formula, space group, theory, bulk over shear modulus
Cu5InSb, P4/mmm, ML-r2SCAN meta-GGA, 3.24
Zr2Ca5O10, No. 194, ML-r2SCAN meta-GGA, 2.65
Sc3Y2As4P6S5, No. 115, ML-r2SCAN meta-GGA, 1.76
Mg5FGa6, No. 71, ML-r2SCAN meta-GGA, 2.66
NiCs2P2O7, No. 62, ML-r2SCAN+U, 2.00
LaGe3IrAu, No. 107, ML-r2SCAN meta-GGA, 2.45
ZnCaSe4O13, No. 22, ML-r2SCAN meta-GGA, 2.01
Cr4CSe3, No. 65, ML-r2SCAN meta-GGA, 1.58
Mg2Cu8Pt4Rh3, I-4m2, ML-r2SCAN meta-GGA, 3.02
SnPt5Fe, No. 123, ML-r2SCAN meta-GGA, 2.74
NiCo3Mn4, No. 123, ML-r2SCAN meta-GGA, 1.75
La6PbBi, P4/mmm, ML-r2SCAN meta-GGA, 1.84
Ga2Ca5Sb6, No. 55, ML-r2SCAN+rVV10, 1.61
Ga2ZnSe2S2, No. 5, ML-r2SCAN meta-GGA, 1.63
Sr2Cu3Ge, P63/mmc, ML-r2SCAN meta-GGA, 2.00
In2AuCuAl2Zr2, No. 115, ML-r2SCAN meta-GGA, 2.21
BiLi5K3, No. 74, ML-r2SCAN meta-GGA, 1.95
Ge10H22O2, No. 123, ML-r2SCAN+rVV10, 2.43
V4Sc3Ge2, No. 160, ML-r2SCAN meta-GGA, 1.96
SnMgGd, No. 62, ML-r2SCAN meta-GGA, 1.56
GaAu2Zr2, No. 127, ML-r2SCAN meta-GGA, 3.39
GaMo, P4/nmm, ML-r2SCAN meta-GGA, 1.90
IrAu3Y2, No. 166, ML-r2SCAN meta-GGA, 3.15
AlScCSe, No. 166, ML-r2SCAN meta-GGA, 1.52